cubic La4RbRh9Si3Ti3 (Im-3m) by ML-r2SCAN => interband ε2 (1.25 eV) 26
Co2SnO4 (P21/c) by ML-r²SCAN+U+rVV10 => lead of parallel spins over the best other order -28 meV per magnetic atom
trigonal Al4Fe11MgZr2 (P3m1) by ML-r2SCAN => spin polarisation of current 46 %
monoclinic Cl6Cs2LiSm (Cm) by ML-r²SCAN+rVV10 (remark: 4f levels left out) => estimated least direct gap 5.3 eV
monoclinic H3NO8Tm3 (P21/m) by ML-r²SCAN+U and HSE06 => strongest infrared line's intensity 1326 km/mol
trigonal AcAg2InO4 (P-3m1), T = 300 K by ML-r2SCAN => tunnelling percent of conductivity 3
CoInGa3 (P21/m) by ML-r2SCAN => sunlight absorbed by an opaque piece 36 %
monoclinic CuRu2 (C2/m) by ML-r2SCAN => interband ε2 (1 eV) 68